Estimated by a model fitted to DFT

When TaSb₂ (20-1)/hexagonal NbN (10-11) is calculated with ML-predicted r2SCAN+rVV10, the work of separation per unit area is 2.56 J/m2.

We ran ML-predicted r2SCAN+rVV10 on CaTiO₃ (001) with a Pb (001) overlayer (remark: this method failed a lab check: a work of adhesion's change between two substrates) and found that its interface separation energy is 0.4 J/m2.

When Sn (110)/FeP₂ (010) is calculated with ML-predicted r2SCAN+rVV10 (remark: this method failed a lab check: work of separation), the work of separation per unit area is 1.46 J/m2.

When Ta₃Al₂C (100)/FeNi₃ (100) is calculated with ML-predicted r2SCAN+rVV10, the work of separation per unit area is 4.6 J/m2.

When LaBi (100)/TiB₂ (10-12) is calculated with ML-predicted r2SCAN+rVV10, the work of separation per unit area is 1.88 J/m2.

We ran ML-predicted r2SCAN+rVV10 on monoclinic MoO₂ (010)/TiSi₂ (001) (Fddd) and found that its work of separation per unit area is 2.31 J/m2.

When P63/mmc Ru(0001) on I4/m Nb4N5(001) is calculated with ML-predicted r2SCAN+rVV10, the work of separation per unit area is 2.91 J/m2.

We ran ML-predicted r2SCAN+rVV10 on HgF₂ (100)/LiBr (100) and found that its work of separation per unit area is 1.03 J/m2.

We ran ML-predicted r2SCAN+rVV10 on Cu₃Au (110)/Hf (10-10) and found that its work of separation per unit area is 3.89 J/m2.

When SrS (100)/BaSe (100) is calculated with ML-predicted r2SCAN+rVV10, the work of separation per unit area is 0.36 J/m2.

When NiAl (110)/Ca₃WO₆ (010) is calculated with ML-predicted r2SCAN+rVV10 (remark: this method failed a lab check: work of separation), the work of separation per unit area is 1.37 J/m2.

We ran ML-predicted r2SCAN+rVV10 on NbAu₂ (11-20)/CdP₂ (100) (remark: this method failed a lab check: work of separation) and found that its work of separation per unit area is 1.55 J/m2.

We ran ML-predicted r2SCAN+rVV10 on Fm-3m Al(111) on Fm-3m LuS(100) and found that its work of separation per unit area is 1.3 J/m2.

When As₂Se₃ (010)/rhombohedral GeTe (11-20) is calculated with ML-predicted r2SCAN+rVV10, the work of separation per unit area is 0.37 J/m2.

When Ir₃Ge₇ (110)/NbAs (001) is calculated with ML-predicted r2SCAN+rVV10, the work of separation per unit area is 3.78 J/m2.

We ran ML-predicted r2SCAN+rVV10 on Ti (10-10)/SiS₂ (010) (remark: this method failed a lab check: work of separation) and found that its work of separation per unit area is 2.14 J/m2.

We ran ML-predicted r2SCAN+rVV10 on Ba₂NF (0001)/SrZn₂P₂ (0001) and found that its work of separation per unit area is 0.82 J/m2.

When Nb₂C (100)/NaN₃ (11-20) is calculated with ML-predicted r2SCAN+rVV10 (remark: this method failed a lab check: work of separation), the work of separation per unit area is 1.14 J/m2.

When MoB₂ (10-14)/NbP (001) is calculated with ML-predicted r2SCAN+rVV10, the work of separation per unit area is 3.83 J/m2.

We ran ML-predicted r2SCAN+rVV10 on MnPd (001)/tetragonal ZrO₂ (100) (remark: this method failed a lab check: work of separation) and found that its work of separation per unit area is 1.63 J/m2.

When CoSi (100)/Tm (0001) is calculated with ML-predicted r2SCAN+rVV10, the work of separation per unit area is 3.96 J/m2.

When TaSi₂ (10-10)/IrF₃ (10-11) is calculated with ML-predicted r2SCAN+rVV10 (remark: this method failed a lab check: work of separation), the work of separation per unit area is 3.74 J/m2.

When BaAl₂Te₄ (100)/MgPdF₆ (11-20) is calculated with ML-predicted r2SCAN+rVV10, the work of separation per unit area is 1.75 J/m2.

We ran ML-predicted r2SCAN+rVV10 on LaPb₃ (111)/wurtzite CuI (10-10) (remark: this method failed a lab check: work of separation) and found that its work of separation per unit area is 0.6 J/m2.

When LaRh (010)/MoP (10-11) is calculated with ML-predicted r2SCAN+rVV10, the work of separation per unit area is 2.63 J/m2.

We ran ML-predicted r2SCAN+rVV10 on MoGe₂ (100)/Li₂Te (110) (remark: this method failed a lab check: work of separation) and found that its work of separation per unit area is 0.71 J/m2.

When ZrSiS (001)/Ba₃SiO₅ (001) is calculated with ML-predicted r2SCAN+rVV10 (remark: this method failed a lab check: work of separation), the work of separation per unit area is 0.5 J/m2.

We ran ML-predicted r2SCAN+rVV10 on Nb₂GaC (0001)/RhTe (10-10) and found that its work of separation per unit area is 3.42 J/m2.

When Pm-3m HfIr3(100) on P-3m1 Sc2C(0001) is calculated with ML-predicted r2SCAN+rVV10, the work of separation per unit area is 5.17 J/m2.

When Cu (100)/BaAu₂O₄ (112) is calculated with ML-predicted r2SCAN+rVV10 (remark: this method failed a lab check: work of separation), the work of separation per unit area is 2.81 J/m2.

We ran ML-predicted r2SCAN+rVV10 on I4/mcm TiSb2(110) on Fd-3m SrPd2(111) and found that its work of separation per unit area is 2.37 J/m2.

We ran ML-predicted r2SCAN+rVV10 on Ni₃Ge (111)/HfIr₃ (111) and found that its work of separation per unit area is 4.36 J/m2.